Estimates for ideal, clean interfaces

At the ML-estimated r2SCAN+rVV10 level, antifluorite K2S (111)/orthorhombic YAlO3 (110) shows an interfacial work of separation of 1.11 J m⁻².